Estimates for ideal, clean interfaces

| compound | method | remark | result |
|---|---|---|---|
| Pm-3m Ti3InN(100) on P-6m2 InSe(0001) | ML-predicted r2SCAN+rVV10 | this method failed a lab check: work of separation | work of interfacial separation 1.69 J/m^2 |
| Im-3m Mo(100) on Fm-3m SrSe(100) | ML-predicted r2SCAN+rVV10 | this method failed a lab check: work of separation | work of interfacial separation 1.27 J/m^2 |
| P-3m1 MgBr2(0001) on F-43m GaN(110) | ML-predicted r2SCAN+rVV10 | - | work of interfacial separation 0.3 J/m^2 |
| K3P(10-10) with an YB2(10-10) overlayer | ML-predicted r2SCAN+rVV10 | this method failed a lab check: work of separation | work of interfacial separation 0.96 J/m^2 |
| Mg(0001) on SrSnO3(001) (orthorhombic perovskite structure) | ML-predicted r2SCAN+rVV10 | this method failed a lab check: a work of adhesion's change between two substrates | work of separation (WoS) 2.71 J/m^2 |
| FeNi(001) with a Pd(111) overlayer | ML-predicted r2SCAN+rVV10 | - | work of interfacial separation 4.79 J/m^2 |
| V3Si(110) with a WC(10-10) overlayer | ML-predicted r2SCAN+rVV10 | - | work of interfacial separation 5.49 J/m^2 |
| CuPd(110) on an Y-terminated YB2(11−21) (aluminium diboride type) substrate | ML-predicted r2SCAN+rVV10 | this method has passed no lab check, and failed one on pairs that react | work of separation (WoS) 2.91 J/m^2 |
| NbP(103) with a Mo2N(101) overlayer | ML-predicted r2SCAN+rVV10 | - | work of interfacial separation 4.05 J/m^2 |
| Im-3m Ta(100) on C2/m Hf2Te(001) | ML-predicted r2SCAN+rVV10 | - | work of interfacial separation 2.19 J/m^2 |
| Li2S(111) with an orthorhombic BaTiO3(100) overlayer | ML-predicted r2SCAN+rVV10 | - | work of interfacial separation 0.9 J/m^2 |
| Mg2GeO4(110) with an Ag(110) overlayer | ML-predicted r2SCAN+rVV10 | this method failed a lab check: work of separation | work of interfacial separation 1.39 J/m^2 |
| Pt2Si(100) with a Ho(0001) overlayer | ML-predicted r2SCAN+rVV10 | - | work of interfacial separation 4.08 J/m^2 |
| Pb(001) on a TiSi2(010) (C54 structure) substrate | ML-predicted r2SCAN+rVV10 | this method has passed no lab check, and failed one on pairs that react | work of separation (WoS) 1.22 J/m^2 |
| BaSnO3(100) with a Fe3Al(100) overlayer | ML-predicted r2SCAN+rVV10 | this method failed a lab check: work of separation | work of interfacial separation 2.99 J/m^2 |
| P63/mmc Ti2AlN(0001) on R-3c Ni3C(11-23) | ML-predicted r2SCAN+rVV10 | - | work of interfacial separation 6.11 J/m^2 |
| GaBO3(10-11) with a TeO2(101) overlayer | ML-predicted r2SCAN+rVV10 | - | work of interfacial separation 0.76 J/m^2 |
| Pm-3m ScAl3(111) on R-3m Sb(0001) | ML-predicted r2SCAN+rVV10 | - | work of interfacial separation 0.89 J/m^2 |
| P21/c LaTaO4(100) on Pnma LaRhO3(100) | ML-predicted r2SCAN+rVV10 | - | work of interfacial separation 1.44 J/m^2 |
| P63/mmc Co(0001) on P21/m PbTi3O7(100) | ML-predicted r2SCAN+rVV10 | this method failed a lab check: work of separation | work of interfacial separation 0.86 J/m^2 |
| P63/mmc Tb(10-11) on P4/mmm FeNi(100) | ML-predicted r2SCAN+rVV10 | - | work of interfacial separation 3.92 J/m^2 |
| I4/mmm Pa(101) on P6/mmm YCu5(10-10) | ML-predicted r2SCAN+rVV10 | - | work of interfacial separation 3.68 J/m^2 |
| I4/mmm Cs2HgO2(001) on Fm-3m HfO2(111) | ML-predicted r2SCAN+rVV10 | - | work of interfacial separation 0.32 J/m^2 |
| Cmcm NiB(010) on F-43m GaAs(100) | ML-predicted r2SCAN+rVV10 | this method failed a lab check: work of separation | work of interfacial separation 1.49 J/m^2 |
| Ca2AsI(0001) with a cubic La(111) overlayer | ML-predicted r2SCAN+rVV10 | this method failed a lab check: work of separation | work of interfacial separation 0.52 J/m^2 |
| BaMgF4(010) with a TiB(101) overlayer | ML-predicted r2SCAN+rVV10 | this method failed a lab check: work of separation | work of interfacial separation 0.92 J/m^2 |
| Hf(0001) with an YbSi2(10-11) overlayer | ML-predicted r2SCAN+rVV10 | - | work of interfacial separation 3.23 J/m^2 |
| GaF3(01-12) with a Na(110) overlayer | ML-predicted r2SCAN+rVV10 | this method failed a lab check: work of separation | work of interfacial separation 1.82 J/m^2 |
| La2O2Te(101) with a cubic HfO2(111) overlayer | ML-predicted r2SCAN+rVV10 | - | work of interfacial separation 0.72 J/m^2 |
| hexagonal CdS(10-10) with a BeO(11-20) overlayer | ML-predicted r2SCAN+rVV10 | - | work of interfacial separation 0.31 J/m^2 |
| CaAgAs(10-10) with a hexagonal CdS(0001)A overlayer | ML-predicted r2SCAN+rVV10 | - | work of interfacial separation 1.25 J/m^2 |
| PbS(110) with a K3Sb(10-10) overlayer | ML-predicted r2SCAN+rVV10 | - | work of interfacial separation 0.58 J/m^2 |